Task: estimate the ML-r²SCAN result for crystalline HfMg on amorphous Al2O3 (remark: a learned potential made the glass).
Answer: W_sep (unrelaxed) 3.16 J/m^2